Machine-learning estimates, not calculations

We ran surrogate r2SCAN+rVV10 on orthorhombic Y₃Ge₄(001) deposited on tetragonal FePt(001) and found that its work of separation is 3.37 J/m².
We ran surrogate r2SCAN+rVV10 on hexagonal MgB₂(10-10) deposited on cubic Mg₂Sn(111) (remark: this method failed a lab check: work of separation) and found that its work of separation is 1.7 J/m².
We ran surrogate r2SCAN+rVV10 on cubic LaS(100) deposited on tetragonal Zr₃Te(100) and found that its work of separation is 1.73 J/m².
When monoclinic Pt₃Si(10-1) deposited on hexagonal NbN(10-11) is calculated with surrogate r2SCAN+rVV10, the work of separation is 4.15 J/m².
When tetragonal MgF₂(101) deposited on rhombohedral LaAlO₃(0001) is calculated with surrogate r2SCAN+rVV10, the work of separation is 1.41 J/m².
We ran surrogate r2SCAN+rVV10 on P6322 Ni3N(11-21) on Fm-3m Au(110) and found that its work of separation is 2.74 J/m².
When anti-ThCr2Si2-type Gd₂BiO₂(103) deposited on tetragonal Dy₂O₂Te(103) is calculated with surrogate r2SCAN+rVV10 (remark: this method failed a lab check: work of separation), the work of separation is 1.41 J/m².
When monoclinic LuTaO₄(010) deposited on rhombohedral SmSI(0001) is calculated with surrogate r2SCAN+rVV10, the work of separation is 0.22 J/m².
We ran surrogate r2SCAN+rVV10 on WC-type ZrTe(10-10) deposited on hexagonal Zr(10-10) and found that its work of separation is 2.03 J/m².
We ran surrogate r2SCAN+rVV10 on P6/mmm YGa2(0001) on I4/mcm Zr2Ni(110) and found that its work of separation is 3.55 J/m².
When chalcopyrite CaGeN₂(110) deposited on cubic ZnS(110) is calculated with surrogate r2SCAN+rVV10, the work of separation is 0.99 J/m².
We ran surrogate r2SCAN+rVV10 on orthorhombic ZrGeTe₄(010) deposited on mullite-type Bi₂Al₄O₉(010) and found that its work of separation is 0.19 J/m².
When tetragonal Nb₅Te₄(100) deposited on rhombohedral Ni₃C(01-12) is calculated with surrogate r2SCAN+rVV10, the work of separation is 1.91 J/m².
When tetragonal Nb₂₁S₈(100) deposited on orthorhombic BeSiN₂(010) is calculated with surrogate r2SCAN+rVV10 (remark: this method failed a lab check: work of separation), the work of separation is 2.42 J/m².
When Fm-3m AcH2(111) on P-3m1 Rb2PtC2(10-10) is calculated with surrogate r2SCAN+rVV10 (remark: this method failed a lab check: work of separation), the work of separation is 0.21 J/m².
When hexagonal Co(10-10) deposited on cubic ZrRh₃(100) is calculated with surrogate r2SCAN+rVV10, the work of separation is 4.38 J/m².
When cubic MgAg(100) deposited on tetragonal Hf₃Si₂(100) is calculated with surrogate r2SCAN+rVV10, the work of separation is 2.78 J/m².
When L12 ScRh₃(111) deposited on CuAu-type NbIr(110) is calculated with surrogate r2SCAN+rVV10, the work of separation is 4.94 J/m².
When cubic CoAl(110) deposited on orthorhombic LaAsTe(001) is calculated with surrogate r2SCAN+rVV10 (remark: this method failed a lab check: work of separation), the work of separation is 1.61 J/m².
When P6/mmm ScB2(10-11) on P6/mmm NdGa2(10-11) is calculated with surrogate r2SCAN+rVV10, the work of separation is 2.36 J/m².
When CsCl-type VTc(100) deposited on orthorhombic GeS(100) is calculated with surrogate r2SCAN+rVV10 (remark: this method failed a lab check: work of separation), the work of separation is 2.76 J/m².
We ran surrogate r2SCAN+rVV10 on rhombohedral Ni₃S₂(10-11) deposited on tetragonal Sn(101) and found that its work of separation is 1.08 J/m².
We ran surrogate r2SCAN+rVV10 on Pm-3m LaPd3(100) on Pnma LaAsTe(101) (remark: this method failed a lab check: work of separation) and found that its work of separation is 1.85 J/m².
We ran surrogate r2SCAN+rVV10 on tetragonal Sn(101) deposited on rhombohedral RbErO₂(10-14) (remark: this method failed a lab check: work of separation) and found that its work of separation is 0.66 J/m².
When Pm-3m ZrRh3(111) on P-3m1 SnS2(0001) is calculated with surrogate r2SCAN+rVV10 (remark: this method failed a lab check: work of separation), the work of separation is 2.16 J/m².
When Cmcm NiB(010) on F-43m CdSe(110) is calculated with surrogate r2SCAN+rVV10 (remark: this method failed a lab check: work of separation), the work of separation is 0.95 J/m².
When tetragonal TiAl₃(001) deposited on cubic ZnS(111)A is calculated with surrogate r2SCAN+rVV10 (remark: this method failed a lab check: work of separation), the work of separation is 1.44 J/m².
When hexagonal La(0001) deposited on TaN(10-10) (P-6m2) is calculated with surrogate r2SCAN+rVV10, the work of separation is 2.71 J/m².
When WC-type ZrTe(10-11) deposited on hexagonal WB₂(0001) is calculated with surrogate r2SCAN+rVV10, the work of separation is 3.55 J/m².
When hexagonal SrAg₅(0001) deposited on orthorhombic VB(010) is calculated with surrogate r2SCAN+rVV10, the work of separation is 2.82 J/m².
We ran surrogate r2SCAN+rVV10 on tetragonal TiAlN₂(001) [rock salt (100)] deposited on tetragonal Nb₅Te₄(110) and found that its work of separation is 1.04 J/m².
We ran surrogate r2SCAN+rVV10 on cubic RbI(100) deposited on monoclinic Y₂Si₂O₇(110) and found that its work of separation is 0.38 J/m².